# Neural-network predictions for known or invented materials (not calculations)

amorphous Al2O3-CaO-SiO2 (molar ratio 65.3:18.2:16.5) | ML-r2SCAN with HSE06's shift (remark: a learned potential made the glass; this method failed a lab check) | predicted Tauc gap: 5.7 eV
amorphous Al2O3-B2O3 (molar ratio 56:44) | ML-r2SCAN with HSE06's shift (remark: a learned potential made the glass; this method failed a lab check) | predicted Tauc gap: 6.6 eV
amorphous Ge55Te26Sn19 | ML-r2SCAN with HSE06's shift (remark: a learned potential made the glass; this method failed a lab check) | predicted Tauc gap: 0.3 eV
amorphous As43Se38Ge19 | ML-r2SCAN with HSE06's shift (remark: a learned potential made the glass; this method failed a lab check) | predicted Tauc gap: 1.2 eV
amorphous Te35Ge34Si31 | ML-r2SCAN with HSE06's shift (remark: a learned potential made the glass; this method failed a lab check) | predicted Tauc gap: 0.6 eV
amorphous Hf0.68La0.32O0.6N0.83 | ML-r2SCAN with HSE06's shift (remark: a learned potential made the glass; this method failed a lab check) | predicted Tauc gap: 3.0 eV
amorphous Y0.47Si0.43Nb0.1O0.37N0.96 | ML-r2SCAN with HSE06's shift (remark: a learned potential made the glass; this method failed a lab check) | predicted Tauc gap: 3.3 eV
amorphous SnO2-SiO2-ZnO (molar ratio 56:33:11) | ML-r2SCAN with HSE06's shift (remark: a learned potential made the glass; this method failed a lab check) | predicted Tauc gap: 3.0 eV
amorphous N59La33Si8 oxide | ML-r2SCAN with HSE06's shift (remark: a learned potential made the glass; this method failed a lab check) | predicted Tauc gap: 4.5 eV
amorphous Y56Mg44 oxide | ML-r2SCAN with HSE06's shift (remark: a learned potential made the glass; this method failed a lab check) | predicted Tauc gap: 5.0 eV
amorphous Se68Sb30Si2 | ML-r2SCAN with HSE06's shift (remark: a learned potential made the glass; this method failed a lab check) | predicted Tauc gap: 1.3 eV
amorphous Y2O3-Al2O3-Ta2O5-ZrO2 (molar ratio 43:19.3:13.2:24.6) | ML-r2SCAN with HSE06's shift (remark: a learned potential made the glass; this method failed a lab check) | predicted Tauc gap: 5.2 eV
amorphous Se64Ge15Sb11Si10 | ML-r2SCAN with HSE06's shift (remark: a learned potential made the glass; this method failed a lab check) | predicted Tauc gap: 1.8 eV
amorphous S47Ge39In14 | ML-r2SCAN with HSE06's shift (remark: a learned potential made the glass; this method failed a lab check) | predicted Tauc gap: 0.7 eV
amorphous Se59As32S9 | ML-r2SCAN with HSE06's shift (remark: a learned potential made the glass; this method failed a lab check) | predicted Tauc gap: 1.6 eV
amorphous Au74Si26 oxide | ML-r2SCAN with HSE06's shift (remark: a learned potential made the glass; this method failed a lab check) | predicted Tauc gap: 3.3 eV
amorphous SiO2-PbO (molar ratio 61:39) | ML-r2SCAN with HSE06's shift (remark: a learned potential made the glass; this method failed a lab check) | predicted Tauc gap: 4.2 eV
amorphous P2O5-Y2O3-B2O3-Al2O3 (molar ratio 63:25:7:5) | ML-r2SCAN with HSE06's shift (remark: a learned potential made the glass; this method failed a lab check) | predicted Tauc gap: 7.2 eV
amorphous Ge19P14As4Zr63 | ML-r2SCAN with HSE06's shift (remark: a learned potential made the glass; this method failed a lab check) | predicted Tauc gap: 2.9 eV
amorphous B2O3-La2O3-HfO2 (molar ratio 52.7:29.1:18.2) | ML-r2SCAN with HSE06's shift (remark: a learned potential made the glass; this method failed a lab check) | predicted Tauc gap: 6.3 eV
amorphous B2O3-SiO2-K2O (molar ratio 41.3:55.1:3.6) | ML-r2SCAN with HSE06's shift (remark: a learned potential made the glass; this method failed a lab check) | predicted Tauc gap: 7.9 eV
amorphous Se55Sb28Zr17 | ML-r2SCAN with HSE06's shift (remark: a learned potential made the glass; this method failed a lab check) | predicted Tauc gap: 1.4 eV
amorphous TeO2-doped SiO2 (16 mol% TeO2) | ML-r2SCAN with HSE06's shift (remark: a learned potential made the glass; this method failed a lab check) | predicted Tauc gap: 4.7 eV
amorphous Zr24Sb26Se28Te22 | ML-r2SCAN with HSE06's shift (remark: a learned potential made the glass; this method failed a lab check) | predicted Tauc gap: 1.1 eV